{"compound": "Co3Zn2Zr2Mg2Tm4", "space_group": "P4/mmm, #123", "method": "ML-DFT (r2SCAN)", "states at Fermi level [per eV per atom]": 0.600}
{"compound": "MnWY2Si2As", "space_group": "Cm, #8", "method": "ML-DFT (r2SCAN)", "states at Fermi level [per eV per atom]": 0.395}